Approximate values from a learned model (not simulated directly).

MoSi2 (110)/ML α-In2Se3 (tetrahedral In down); ML-r2SCAN+rVV10 with HSE06 band edges (remark: this method failed a lab check); electron barrier 0.1 eV
Al (110)/ML BiOCl; ML-r2SCAN+rVV10 with HSE06 band edges (remark: this method failed a lab check); electron barrier -0.4 eV
Zn (0001)/ML Sb2Te3; ML-r2SCAN+rVV10 with HSE06 band edges (remark: this method failed a lab check); electron barrier -0.2 eV
Cu (100)/ML ZrS3; ML-r2SCAN+rVV10 with HSE06 band edges (remark: this method failed a lab check); electron barrier 0.2 eV
VS2/ML MoS2; ML-r2SCAN+rVV10 with HSE06 band edges (remark: this method failed a lab check); electron barrier 1.3 eV
Ni (111)/ML WSe2; ML-r2SCAN+rVV10 with HSE06 band edges (remark: this method failed a lab check); electron barrier 0.8 eV
Co (10-10)/ML Bi2Se3; ML-r2SCAN+rVV10 with HSE06 band edges (remark: this method failed a lab check); electron barrier -0.6 eV
monolayer SnSe on Tl(0001); ML-r2SCAN+rVV10 with HSE06 band edges (remark: this method failed a lab check); electron barrier 0.5 eV
Cd (0001)/ML PtS2; ML-r2SCAN+rVV10 with HSE06 band edges (remark: this method failed a lab check); electron barrier 0.6 eV
Nb (100)/ML GeS; ML-r2SCAN+rVV10 with HSE06 band edges (remark: this method failed a lab check); electron barrier 1.1 eV
1T-TaSe2/ML SnSe2; ML-r2SCAN+rVV10 with HSE06 band edges (remark: this method failed a lab check); electron barrier 0.2 eV
CoSi2 (111)/ML WSe2; ML-r2SCAN+rVV10 with HSE06 band edges (remark: this method failed a lab check); electron barrier 1.5 eV
Pt3Sn (111)/ML PdS2; ML-r2SCAN+rVV10 with HSE06 band edges (remark: this method failed a lab check); electron barrier 0.7 eV
monolayer Sb2Te3 on Pd(100); ML-r2SCAN+rVV10 with HSE06 band edges (remark: this method failed a lab check); electron barrier 0.0 eV
Pt3Sn (111)/ML HfSe2; ML-r2SCAN+rVV10 with HSE06 band edges (remark: this method failed a lab check); electron barrier 0.3 eV
Ag (111)/ML WSi2N4; ML-r2SCAN+rVV10 with HSE06 band edges (remark: this method failed a lab check); electron barrier 0.7 eV